Machine-learning estimates

| Crystal | Space group | Functional | Result |
|---|---|---|---|
| Hf$_{4}$GeN$_{2}$ | Cmcm | ML-r2SCAN meta-GGA | DOS at E$_{F}$ with SOC 0.353 per eV per atom |
| Cu2TiTeSe2 | C2/m | ML-r2SCAN + SOC | conduction-electron spin splitting 0.0 meV |